Crystal	Space group	Functional	Remark	Result
Ge10 La1 Mn2 Ni24 Ru4	I4/m, tetragonal	ML-r2SCAN	-	plasma frequency 2.12 eV
ZrIr<sub>2</sub> in contact with β-Ga<sub>2</sub>O<sub>3</sub>(100)	-	ML-r²SCAN with HSE06 band edges	this method failed a lab check	Schottky barrier to the conduction band 0.28 eV
KBaH3	Pm-3m	ML-HSE06	-	predicted electronic band gap 3.08 eV
O8 Sn1 Ta2 Ti1	Cmmm, orthorhombic	ML-r²SCAN+U	without LO-TO splitting	highest Γ-point phonon frequency 834 cm^-1